In0.6875Ga0.3125As/In0.3125Al0.25Ga0.4375As on In0.6875Ga0.3125As(001) by ML-HSE06 with spin–orbit coupling => predicted second layer's gap 0.9 eV
junction between Ge0.875Si0.125 and Ga0.125Al0.875As grown on Ge(110) by ML-HSE06 with spin–orbit coupling => predicted second layer's gap 2.0 eV